ML estimates for materials that may not exist (not first-principles results).

melt-quenched amorphous aluminum silicon yttrium oxide (Si/(Al+Si+Y) = 0.28, Y/(Al+Si+Y) = 0.21) by ML-r2SCAN (remark: a learned potential made the glass) => formation energy -3.22 eV/atom